ML-r2SCAN+U shifted to the HSE06 gap gives Sr2Mg2O5 (space group Ima2) an ideal solar cell efficiency for a 0.5 μm thick absorber with direct absorption only of 0.1 %.